crystal	space group	system	theory	remark	result
BaSc₇As₃Pt₂	P2₁/m	-	ML-r2SCANh	-	estimated band gap 0.00 eV
La₇Zn₁₂In₄As	Fmm2	-	ML-DFT (r2SCAN)	-	formation energy -0.55 eV/atom
PtCoO₂ on GaN(0001̄)	-	-	ML-DFT (r2SCAN)	-	interface energy -1.53 J/m²
HgCdTe₂(112) [zincblende (110)] deposited on Cu(100), coincidence cell 4	-	-	ML-r2SCAN+rVV10	this method failed a lab check	work of separation 1.45 J/m²
Sr₂BiIrO₆(110) surface	P2₁/c	-	ML-DFT (r2SCAN)	-	ionization potential 3.90 eV
AgInO₂(011̄2) deposited on ThO₂(111)	-	-	ML-r2SCAN+rVV10	this method failed a lab check	work of separation 1.20 J/m²
V15MoC8	Cm	-	ML-DFT (r2SCAN)	-	bulk modulus 247 GPa
CaMnZnP₂	P2/m	neutral P monovacancy (V_P), phosphorus chemical potential at its upper limit	ML-DFT (r2SCAN)	-	formation energy 3.18 eV
LuSbO4	C2/c	(110) surface	ML-DFT (r2SCAN)	-	ionization potential 6.21 eV
PbHg₂F₈	I422	-	ML-DFT (r2SCAN)	-	static dielectric constant 9.7
Na₂MgGeO₄	Pmn2₁	-	ML-DFT (r2SCAN)	-	bulk modulus 75 GPa
Mn₅(WO₄)(OH)₈	P1̄	-	ML-r2SCAN+U	-	formation energy -1.63 eV/atom